1L MoTe2/Bi (01-12) interface by ML-r2SCAN+rVV10 with HSE06 band edges (remark: this method failed a lab check) => electron barrier 0.5 eV
1L GaSe/Sb (0001) interface by ML-r2SCAN+rVV10 with HSE06 band edges (remark: this method failed a lab check) => electron barrier 0.8 eV